A machine-learned model estimated all of the following values to approximate the stated functional; they are not calculations or measurements. Some random noise has been added.

For a system consisting of W (110) bonded to ZrO2 (110) (polar orthorhombic hafnia type) with a sheet density of 1.1e15 F atoms per cm² in between (remark: not checked against measurements), the ML-predicted DFT (r2SCAN) relaxed interfacial work of separation is 0.9 J m⁻².
As for Pd (001) on cubic perovskite-structured SrMoO3 (110) with 10.1 atoms/nm² of P where the two meet (remark: this method has passed no lab check, and failed one on pairs that react), the work of separation with ML-predicted r2SCAN+rVV10 comes out at 1.58 J m⁻².
The interstitial trapping energy (energy before capture minus energy after, neutral charge states throughout) obtained with ML-predicted hybrid DFT (HSE06) for interstitial Mn added to a dopant-vacancy complex of composition Te3V in Si-I is 0.77 eV.
If ML-predicted hybrid DFT (HSE06) is used for the As_Ti–Co_i center in anatase titanium(IV) oxide, the resulting E_bind (energy cost of separating the pair) for neutral defects is 0.5 eV.
The Eb (positive if bound) for neutral pair from neutral constituents for Li on Ge's site next to interstitial Fe in diamond-cubic Ge (Fd-3m), according to ML-predicted hybrid DFT (HSE06), is 1.6 eV.
